Values estimated by a neural network for real and hypothetical materials:

With ML-r2SCAN+rVV10, we obtain for a Pca2<sub>1</sub> ZrO<sub>2</sub>(100)/C2/m Gd<sub>3</sub>BiO<sub>3</sub>(001) junction (remark: this method failed a lab check) a separation work of 1.48 J/m².